Estimates, from a fitted model

# ML-estimated band gap [eV]; ML-estimated thermal conductivity λ [W/(m K)]; ML-estimated static dielectric constant ε_s
Cs8Te3PbO14: 3.22 0.66 9.8
Zn0.91In0.09S: 3.31 5.6 8.9
Ba5As3: 0.62 0.80 22.3
Rb0.08Cs0.92Mo3I7: 1.80 0.66 8.2
NaSnPS4: 2.52 0.98 15.9
Rb2ReH9: 5.51 1.65 5.7
Ag0.8Cu0.2Hg2AlS4: 1.49 0.52 15.1
BaScCuSe3: 1.64 1.25 16.9
B0.8Lu1.2O3: 6.31 6.2 10.8
LaSeCl: 2.59 1.45 15.4
tetragonal LiBiSeO [P4/nmm]: 1.04 1.12 88
Rb1.9K0.1AgBiBr6: 2.10 0.348 12.9
Cd0.8Ni0.2O: 2.14 5.1 16.2
monoclinic MgGeS2 [P2_1/c]: 2.22 2.36 18.7
YSb2S4Cl: 1.66 0.95 42.1
Sr2LiNb4GaO14: 3.66 1.14 36.9
KHoTe2: 2.36 1.94 11.5
Zn3Ga2Si6O18: 6.84 4.77 6.5
Gd3AgSnS7: 2.28 0.88 16.7
Mo0.29W0.71S2: 2.05 81 11.5
InSb0.98Bi0.02: 0.17 8.1 17.3
AgHgAs0.86Sb0.14S3: 1.95 0.330 18.9
MgSnO3: 4.58 11.5 10.3
orthorhombic Sr3WBr2O5 [Cmcm]: 4.10 1.29 9.1